ML-DFT (r2SCAN) predicts that monoclinic Hf2Ta4N5 (C2/c, no. 15) has a formation energy from the elements of -1.4 eV per atom.
ML-r²SCAN+rVV10 predicts that GdZnCl5 (C2/c) has an electron effective mass m* of 25 m_e.
ML-r²SCAN+rVV10 gives Fe2P-type Pd2Si(0001) covered by Na(110) (remark: this method failed a lab check) a work of separation of 1.5 J m⁻².
ML-r²SCAN+rVV10 with HSE06 band edges gives cubic NaBr(100)/cubic CaO(100) a valence band offset Ev(NaBr) − Ev(CaO) of -1.2 eV.
ML-r²SCAN+rVV10 gives PdTa2O7 (Pnna) an electron effective mass m* of 0.8 m_e.
ML-hybrid DFT (HSE06) gives GeTe2O6 (R3m) an estimated bandgap energy of 5.0 eV.
ML-DFT (r2SCAN) gives a-Fe-B-N-Ta (18 at.% B, 8 at.% N and 7 at.% Ta, balance Fe) (remark: a learned potential made the glass) a formation energy E_f of 0.0 eV per atom.
ML-r²SCAN on a learned potential's paths gives migration of the barium interstitial in rhombohedral Ba3HoGaO6 (R-3c, no. 167) (ion charge: 2, path: the easiest) a migration energy barrier of 0.4 eV.
ML-r²SCANh gives monoclinic Be2Sn2N3Sb (C2, no. 5) a static k value of 15.
ML-DFT (r2SCAN) predicts that Ca5Ho2Sc5Ti4Al4 (P63/mmc) (remark: 4f levels left out) has an estimated bandgap energy of 0.0 eV.
ML-DFT (r2SCAN) gives monoclinic Li3CuAg3Se4 (P2, no. 3) a bulk modulus B0 of 49 GPa.
an ML model of a dielectric-dependent hybrid + SOC gives the Ba0.5Ca0.5TiO3–K0.5Na0.5NbO3 heterointerface, strained to PbHf0.75Sn0.25O3 (001) (remark: this method failed a lab check) a valence band offset Ev(Ba0.5Ca0.5TiO3) − Ev(K0.5Na0.5NbO3) of 0.1 eV.